Estimates, from a fitted model

# ML-estimated static relative permittivity; ML-estimated ε_∞; ML-estimated fundamental gap [electron volts]; ML-estimated shear modulus [GPa]
ZnAl0.66Ga1.34O4 (Fd-3m) = 9.6, 3.40, 5.07, 93
ErTiNbO6 = 25.5, 4.88, 3.64, 72
MoHo4K2S10 = 14.6, 5.7, 1.82, 23.5
Ir3Fe4O12 = 16.7, 8.8, 0.89, 81
Ba2CaSeO6 = 14.1, 3.72, 3.79, 71
W3Yb2O12 = 12.1, 3.84, 4.10, 48.6
Ca0.25Ba0.75H6Cl2O11 = 6.5, 2.36, 7.59, 11.3
OGa1.9Fe0.1 = 18.0, 8.7, 1.56, 37.1